Estimated by a model fitted to DFT

alpha-quartz SiO2, complex formed by cadmium replacing silicon and fluorine replacing oxygen (Cd(Si)–F(O)); ML-HSE06 (remark: shallow levels aren't counted); transition level ε(−1/−3) measured from the VBM: 7.45 eV
4H-SiC in P63mc, F on C's site next to F on C's site; ML-predicted HSE06 (remark: shallow levels aren't counted); transition level ε(0/−1) measured from the VBM: 3.11 eV
monoclinic HfO2 in P21/c, complex formed by silver replacing hafnium and nitrogen replacing oxygen (Ag(Hf)–N(O)); estimated HSE06 (remark: shallow levels aren't counted); transition level ε(+2/+1) measured from the VBM: 1.59 eV
wurtzite ZnO in P63mc, Cl on O's site next to interstitial Ni; ML-predicted HSE06 (remark: shallow levels aren't counted); transition level ε(+3/+2) measured from the VBM: 0.4 eV
α-Al2O3, complex formed by nitrogen replacing oxygen and scandium replacing aluminum (N(O)–Sc(Al)); surrogate HSE06 (remark: shallow levels aren't counted); transition level ε(+4/+3) measured from the VBM: 0.38 eV
Ca1 F2 in Fm-3m, complex formed by silicon replacing calcium and yttrium replacing calcium (Si(Ca)–Y(Ca)); estimated HSE06 (remark: shallow levels aren't counted); transition level ε(+1/−1) measured from the VBM: 7.99 eV
Al1 N1, complex formed by chlorine replacing nitrogen and phosphorus replacing aluminum (Cl(N)–P(Al)); surrogate HSE06 (remark: shallow levels aren't counted); transition level ε(+2/0) measured from the VBM: 3.78 eV
beta-Ga2O3, complex formed by molybdenum replacing gallium and the gallium self-interstitial (Mo(Ga)–Ga(i)); ML-HSE06 (remark: shallow levels aren't counted); transition level ε(+1/−1) measured from the VBM: 4.15 eV
2H-WSe2 in P63/mmc, Mg on W's site next to interstitial Na; ML-HSE06 (remark: shallow levels aren't counted); transition level ε(0/−1) measured from the VBM: 0.26 eV
ordered Hf0.5Zr0.5O2 in Pc, complex formed by sodium replacing hafnium and sodium replacing zirconium (Na(Hf)–Na(Zr)), alloy in an ordered configuration; estimated HSE06 (remark: shallow levels aren't counted); transition level ε(−2/−4) measured from the VBM: 1.91 eV
2H-WS2, complex formed by selenium replacing sulfur and zirconium replacing tungsten (Se(S)–Zr(W)); ML-predicted HSE06 (remark: shallow levels aren't counted); transition level ε(0/−1) measured from the VBM: 0.17 eV
beta-Si3N4 in P63/m, interstitial O next to interstitial vanadium (V, which isn't a vacancy); estimated HSE06 (remark: shallow levels aren't counted); transition level ε(0/−1) measured from the VBM: 3.35 eV
diamond cubic Si in Fd-3m, Sr on Si's site next to interstitial C; estimated HSE06 (remark: shallow levels aren't counted); transition level ε(0/−1) measured from the VBM: 0.98 eV
hafnon (HfSiO4), complex formed by zirconium replacing hafnium and a carbon interstitial defect (Zr(Hf)–C(i)); ML-estimated HSE06 (remark: shallow levels aren't counted); transition level ε(−2/−3) measured from the VBM: 6.63 eV
wurtzite GaN in P63mc, O on N's site next to W on Ga's site; ML-predicted HSE06 (remark: shallow levels aren't counted); transition level ε(+1/0) measured from the VBM: 2.96 eV
m-ZrO2, complex formed by arsenic replacing oxygen and fluorine replacing oxygen (As(O)–F(O)); ML-predicted HSE06 (remark: shallow levels aren't counted); transition level ε(+4/+3) measured from the VBM: 1.95 eV